Estimates, from a fitted model

Actually the ML-estimated static dielectric constant of Ag2ZnSi2O6 is 4.91.
In the case of NdRhSe3, the room-temperature ML-estimated static dielectric constant is 19.9.